A fitted model's guesses for materials that may not exist (not simulated directly)

At the ML-r2SCAN level, the Cr-Au-Pt compound CrAuPt3 [Aem2, No. 39] shows a states at Fermi level with spin-orbit coupling of 0.82 per eV per atom.

According to ML-r2SCAN, the Sr-Au-Sn compound SrAu4Sn12 [Im-3, No. 204] has a states at Fermi level with spin-orbit coupling of 0.333 per eV per atom.

At the ML-r2SCAN level, K3Pu3SnS8 (potassium plutonium tin sulfide) [R-3m, No. 166] shows a states at Fermi level with spin-orbit coupling of 0.464 per eV per atom.

According to ML-r2SCAN, Tb10Ge6B3Mo4Au [P4/mcc, No. 124] has a states at Fermi level with spin-orbit coupling of 0.434 per eV per atom.

At the ML-r2SCAN level, Hf3K4Al [P3] shows a states at Fermi level with spin-orbit coupling of 0.608 per eV per atom.

At the ML-r2SCAN level, Sc5Te2 (scandium telluride) [Cmcm, No. 63] shows a states at Fermi level with spin-orbit coupling of 0.81 per eV per atom.

At the ML-r2SCAN level, Hf2TiZnN (hafnium titanium zinc nitride) [P4/mmm, No. 123] shows a states at Fermi level with spin-orbit coupling of 0.480 per eV per atom.

At the ML-r2SCAN level, Sc15Zn8Ga7Cu [Fm-3m] shows a states at Fermi level with spin-orbit coupling of 0.520 per eV per atom.

At the ML-r2SCAN level, the La-Ir compound La2Ir7 [R-3m, No. 166] shows a states at Fermi level with spin-orbit coupling of 0.86 per eV per atom.

According to ML-r2SCAN, YPt3Si (yttrium platinum silicide) [P4mm, No. 99] has a states at Fermi level with spin-orbit coupling of 0.451 per eV per atom.

According to ML-r2SCAN, Ag3Ir6Pt2S (silver iridium platinum sulfide) [P2, No. 3] has a states at Fermi level with spin-orbit coupling of 0.68 per eV per atom.

At the ML-r2SCAN level, MnCu4Te3 (manganese copper telluride) [I4/mmm, No. 139] shows a states at Fermi level with spin-orbit coupling of 0.226 per eV per atom.